| Compound | Symmetry | Case | Method | Remark | Result |
|---|---|---|---|---|---|
| rhombohedral ordered CaHf0.75Ti0.25O3 | R-3 | antisite Ca on the Hf sublattice (Ca_Hf), in the growth limit that most favours this defect | ML-r2SCAN with HSE06 band edges | further charges may be stable | midgap formation energy 1.11 eV |
| triclinic ordered Al1.5Ga0.5CdB2O7 | P1 | P substitutional on O (P_O), in the growth limit that most favours this defect | ML-r2SCAN with HSE06 band edges | further charges may be stable | midgap formation energy 4.90 eV |
| Ag2In2TeSe3 | C2 | interstitial Ru, in the growth that favours it most | ML-r2SCAN+rVV10 with HSE06 band edges | further charges may be stable | midgap formation energy 2.86 eV |
| Li2BiS3 | P-1 | interstitial S, in the growth that favours it most | ML-r2SCAN with HSE06 band edges | further charges may be stable | midgap formation energy 0.84 eV |
| orthorhombic ZrGeO4 | Cmmm | F substitutional on O (F_O), in the growth limit that most favours this defect | ML-r2SCAN with HSE06 band edges | further charges may be stable | midgap formation energy -0.85 eV |
| monoclinic SbS2 | C2/m | Se substitutional on Sb (Se_Sb) | an ML model of the study of a defect (r2SCAN+rVV10, against HSE06's band edges) | further charges may be stable | E_f(defect) at EF = (EV + EC)/2 for the most favorable chemical potentials 0.71 eV |
| tetragonal Ca2GeO4 | I4/mmm | Sb substitutional on Ge (Sb_Ge), in the growth limit that most favours this defect | ML-r2SCAN with HSE06 band edges | further charges may be stable | midgap formation energy -0.03 eV |
| tetragonal Al2CuAgS4 | I-42m | Hf in an interstitial position (Hf_i), in the growth limit that most favours this defect | ML-r2SCAN with HSE06 band edges | further charges may be stable | midgap formation energy 4.97 eV |